Estimates for ideal, clean interfaces

Formula	Method	Remark	Work of separation [J/m2]
P42/mbc SeO2(100) on P21/m ZrSe3(001)	estimated r2SCAN+rVV10	-	0.1
fcc copper(100) grown on orthorhombic hafnium pentatelluride (021)	estimated r2SCAN+rVV10	-	1.3
C2/m In2Ge2O7(110) on R-3m B6As(10-11)	estimated r2SCAN+rVV10	-	2.4
Fm-3m Rb2O(100) on I41/amd YPO4(110)	estimated r2SCAN+rVV10	-	0.3
tetragonal manganese dioxide (100) grown on tetragonal zinc cyanamide (100)	estimated r2SCAN+rVV10	-	1
fcc lead(110) grown on hexagonal boron nitride (0001)	estimated r2SCAN+rVV10	this method failed a lab check: work of separation	0.3
silica(001) (P43212) grown on cubic cesium tellurium bromide (100)	estimated r2SCAN+rVV10	-	0.9
cubic YPo(100) grown on bcc lithium(111)	estimated r2SCAN+rVV10	-	0.7
cubic hafnium carbide (100) grown on orthorhombic Li2PdO2(001)	estimated r2SCAN+rVV10	this method failed a lab check: work of separation	1.2
hexagonal tungsten mononitride (10-10) grown on foordite tin niobate (100)	estimated r2SCAN+rVV10	this method failed a lab check: work of separation	0.3
rhombohedral LaCuO3(10-14) grown on face-centered cubic nickel(110)	estimated r2SCAN+rVV10	-	3.1
cubic thorium mononitride (111) grown on cubic LaZn(110)	estimated r2SCAN+rVV10	-	2
oP10-CrB4(101) grown on hexagonal PtSb(10-10)	estimated r2SCAN+rVV10	-	1.6
P63/mmc Ta2GaC(0001) on Fd-3m SrPd2(111)	estimated r2SCAN+rVV10	-	2.8
cubic YIr2(100) grown on L12 ScRh3(100)	estimated r2SCAN+rVV10	-	4.5
hexagonal tungsten disulfide (0001) grown on trigonal strontium metaantimonate (11-20)	estimated r2SCAN+rVV10	-	0.4
monoclinic neodymium disulfide (100) grown on cubic silver bromide (110)	estimated r2SCAN+rVV10	-	0.8
hexagonal holmium(0001) grown on tetragonal tantalum arsenide (101)	estimated r2SCAN+rVV10	-	3.7
tetragonal manganese aluminum (001) grown on monoclinic Nb6C5(021)	estimated r2SCAN+rVV10	-	3.7
α-Pt2Si(101) grown on cubic trimolybdenum silicide (111)	estimated r2SCAN+rVV10	-	4.4
CsCl-type PrCd(110) grown on cubic zinc aluminate (110)	estimated r2SCAN+rVV10	this method failed a lab check: work of separation	1.9
hexagonal YCu5(10-10) grown on cubic lanthanum(111)	estimated r2SCAN+rVV10	-	2.5
tetragonal tantalum phosphide (103) grown on hexagonal vanadium phosphide (10-10)	estimated r2SCAN+rVV10	-	1.8
cubic nickel monoaluminide (110) grown on rhombohedral RbSmO2(10-14)	estimated r2SCAN+rVV10	this method failed a lab check: work of separation	0.8